Machine-learning estimates, not calculations

formula & theory & remark & result \\
\hline
trigonal HfSe$_{2}$(0001) covered by bcc Li(111) & estimated r²SCAN+rVV10 & this method failed a lab check: work of separation & interface separation energy 1.26 J m⁻² \\
Hf-terminated aluminium diboride-structured HfB$_{2}$(0001)–Pd(111) interface & estimated r²SCAN+rVV10 & this method has passed no lab check, and failed one on pairs that react & work of interfacial separation per unit area 5.7 J m⁻² \\
tetragonal BaO$_{2}$(001) covered by monoclinic Cu$_{2}$SiS$_{3}$(010) & estimated r²SCAN+rVV10 & - & interface separation energy 1.18 J m⁻² \\
rhombohedral RbLuSe$_{2}$(11$\bar{2}$0) covered by monoclinic TaAs$_{2}$(20$\bar{1}$) & estimated r²SCAN+rVV10 & this method failed a lab check: work of separation & interface separation energy 0.63 J m⁻² \\